ML-r²SCAN gives TaCa<sub>2</sub>Na<sub>3</sub>Se<sub>6</sub> (111) (#70) an ionization potential of 4.54 eV.
ML-PBEsol predicts that Ga<sub>3</sub>Ni<sub>2</sub>Pr (#191) has a shear modulus of 63 GPa.
ML-r2SCAN+rVV10 with HSE06 band edges gives Fm-3m Pb(100) on Pnma BiCuS2(001) (remark: this method failed a lab check) a Schottky barrier to the conduction band of -0.06 eV.
ML-r2SCAN with HSE06 band edges gives a Th interstitial (Th<sub>i</sub>) in ThSF<sub>2</sub> (#59) (under the most favorable growth conditions for the defect) (remark: further charges may be stable) a midgap formation energy of 4.09 eV.
ML-DD-RSH-CAM with spin-orbit coupling predicts that CaMg<sub>2</sub>Se<sub>3</sub> (#9) has an estimated band gap of 4.44 eV.
an ML model of a learned potential gives amorphous aluminum magnesium titanium silicon oxide (Al0.51Mg0.24Ti0.12Si0.13O1.505) a mass per unit volume of 2.92 g/cm3.
ML-r²SCAN gives Ta<sub>7</sub>PaCa<sub>4</sub>O<sub>24</sub> (#63) a high-frequency dielectric constant of 4.37.
ML-HSE06 predicts that Ge2C11S11F48 (R3m) has an estimated band gap of 4.38 eV.
ML-r²SCAN predicts that AgCu<sub>3</sub>Ga<sub>2</sub>As<sub>2</sub>Se<sub>8</sub> (#121) has an electron band mass of 0.40 m_e.
ML-r²SCAN gives Zn<sub>3</sub>MgTe<sub>4</sub> (010) (#31) an ionization potential of 5.60 eV.
ML-r2SCAN+rVV10 gives melt-quenched amorphous B<sub>18.8</sub>La<sub>10.9</sub>Al<sub>8.7</sub>Si<sub>5.2</sub>O<sub>32.7</sub>N<sub>23.7</sub> (remark: a learned potential made the glass) a density (d) of 3.91 g/cm3.
ML-r²SCAN gives Ca<sub>8</sub>Al<sub>3</sub>CuNi<sub>9</sub>P<sub>16</sub>Rh<sub>3</sub> (#187) a ΔE<sub>f</sub> of -0.94 eV per atom.
ML-PBEsol predicts that BaYbGe<sub>2</sub>Pd<sub>4</sub> (#63) has an intrinsic resistivity at 300 K of 42.6 uOhm cm.
ML-r2SCAN+rVV10 with HSE06 band edges predicts that the hexagonal Hf<sub>5</sub>Ge<sub>3</sub> (10-10)/rhombohedral RbHoS<sub>2</sub> (10-14) contact, coincidence cell 2 (remark: this method failed a lab check; 4f levels left out) has a Schottky barrier to the conduction band of 0.27 eV.
ML-HSE06 + SOC gives AlGaN (Al content 37.5%)/In<sub>0.125</sub>Al<sub>0.4375</sub>Ga<sub>0.4375</sub>N, strained to GaN (10−10) (remark: this method failed a lab check) an E<sub>v</sub>(first layer) - E<sub>v</sub>(second layer) of -0.07 eV.
ML-r2SCAN+rVV10 gives Sn<sub>2</sub>TeS (#31) (300 K) a κ<sub>lat</sub> without phonon-isotope scattering of 1.24 W/(m·K).
ML-r²SCAN predicts that Ga<sub>2</sub>F<sub>3</sub> (100) (#65) (from the bulk band edges) has an ionization potential of 5.60 eV.
ML-r²SCAN predicts that GdTm<sub>2</sub>Si<sub>2</sub>Ni<sub>3</sub>Ge (#62) has a K<sub>0</sub> of 118 GPa.
an ML model of a dielectric-dependent hybrid + SOC predicts that Y<sub>0.5</sub>Bi<sub>0.5</sub>Al<sub>0.25</sub>In<sub>0.75</sub>O<sub>3</sub>/AgNbO<sub>3</sub>, strained to KNbO<sub>3</sub> (001) (remark: this method failed a lab check) has an E<sub>c</sub>(second layer) - E<sub>c</sub>(first layer) of -1.94 eV.
ML-r2SCAN with HSE06 band edges predicts that In on Cd's site in Cd2GeSiP4 (I-4) (remark: further charges may be stable) has a (0/+) CTL above the VBM of 2.01 eV.
ML-r2SCAN with HSE06 band edges gives interstitial Sr in SrMgSi (Pnma) (in the growth that favours it most) (remark: further charges may be stable) a midgap formation energy of 4.02 eV.
ML-r²SCAN gives SiSnMoO<sub>6</sub> (#143) a K<sub>0</sub> of 213 GPa.
ML-r2SCAN with hybrid band edges predicts that a-Ga<sub>0.7</sub>Ti<sub>0.3</sub>O<sub>1.65</sub>/4H-SiC (remark: a learned potential made the glass; this method failed a lab check) has a conduction band offset (barrier for electrons) of -0.07 eV.
ML-RPBE predicts that the (0001) surface of Pt3Al (R-3c) has a H adsorption energy (RPBE) of -0.35 eV.